Machine-learning estimates, not calculations

Within estimated r2SCAN, Bi atom at an interstitial site with charge +1 in tetragonal ZrO2 is found to have a kinetic barrier to long-range diffusion of 1.37 eV.
Within surrogate HSE06, the Co_i defect with C at an interstitial site as its nearest neighbour in silicon is found to have a reaction energy gain for C_i(-1) + Co_i(0) → C_i–Co_i(-1) of 1.7 eV.